Properties predicted by machine learning (not first-principles results):

[ML-r2SCAN] low-temperature LiGaSi2O6 clinopyroxene: electron effective mass m* = 0.5 m_0
[ML-r2SCAN] KLaO2 (P-1): electron effective mass m* = 0.8 m_0
[ML-r²SCAN+U] tetragonal BaGa8O16 (I-4, #82): electron effective mass m* = 5 m_0
[ML-r²SCAN+rVV10] triclinic C8H8Ga3Br3N6S (P-1, #2): electron effective mass m* = 9 m_0
[ML-r2SCAN] orthorhombic CoC4N6 (Pnnm, #58): electron effective mass m* = 4 m_0
[ML-r2SCAN] Ba2V3HgO28 (P-1): electron effective mass m* = 18 m_0
[ML-r²SCAN+rVV10] orthorhombic BaCaMgAsP (Cmc2_1, #36): electron effective mass m* = 0.4 m_0
[ML-r²SCAN+rVV10] tetragonal LiInGeS4 (I-4, #82): electron effective mass m* = 0.6 m_0
[ML-r²SCAN+U] orthorhombic Pb3Ni2O5 (Immm, #71): electron effective mass m* = 0.6 m_0
[ML-r²SCAN+rVV10] triclinic RbBAsH3Se4 (P-1, #2): electron effective mass m* = 0.8 m_0
[ML-r²SCAN+rVV10] C2H6AlCl3Se (Pbcm): electron effective mass m* = 1.0 m_0
[ML-r2SCAN] GdYAg2O4 (P-3m1): electron effective mass m* = 0.7 m_0
[ML-r²SCAN+rVV10, without spin-orbit coupling, over all directions] triclinic CsY3Ag2S6 (P-1, #2): electron effective mass m* = 0.8 m_0
[ML-r²SCAN+rVV10] monoclinic Ag2S2O5 (Cm, #8): electron effective mass m* = 1.0 m_0
[ML-r2SCAN] K6MnH8 (Fm-3m): electron effective mass m* = 1.0 m_0
[ML-r²SCAN+rVV10] monoclinic C10B10FNO3 (P2_1, #4): electron effective mass m* = 1.8 m_0
[ML-r²SCAN+rVV10] Ge12H14N2O (P-1): electron effective mass m* = 0.8 m_0
[ML-r2SCAN] Na2La2Ti3O10 (I4/mmm): electron effective mass m* = 0.6 m_0
[ML-r2SCAN] hexagonal Dy2OS2 (P6_3, #173): electron effective mass m* = 1.3 m_0
[ML-r²SCAN+rVV10] BeHg3Te4 (P-43m): electron effective mass m* = 0.06 m_0
[ML-r²SCAN+rVV10] Cs2KAlP2 (Ibam): electron effective mass m* = 0.4 m_0
[ML-r²SCAN, without spin-orbit coupling, over all directions] orthorhombic Mg15ZnO16 (Cmm2, #35): electron effective mass m* = 0.4 m_0
[ML-r2SCAN] rhombohedral MoSb2O6 (R3m, #160): electron effective mass m* = 2.8 m_0
[ML-r2SCAN] rhombohedral K5Y3FeBiO10 (R-3m, #166): electron effective mass m* = 16 m_0
[ML-r²SCAN+rVV10] monoclinic Ba5Sn2As6 (Cm, #8): electron effective mass m* = 0.3 m_0
[ML-r2SCAN] orthorhombic SnSiSe2 (Pmc2_1, #26): electron effective mass m* = 0.3 m_0
[ML-r2SCAN] tetragonal BSbSe4 (I-4, #82): electron effective mass m* = 0.6 m_0
[ML-r2SCAN] orthorhombic RbOCN (Ima2, #46): electron effective mass m* = 0.6 m_0
[ML-r²SCAN+rVV10] Sc(AlH)2·3H2O (Pnma): electron effective mass m* = 1.9 m_0
[ML-r2SCAN] triclinic Ca4(InO3)2(O2) (P-1, #2): electron effective mass m* = 0.8 m_0
[ML-r²SCAN+rVV10] CrSiTe3 (R-3): electron effective mass m* = 0.6 m_0
[ML-r²SCAN+rVV10] orthorhombic RbK4Cl5 (Immm, #71): electron effective mass m* = 0.5 m_0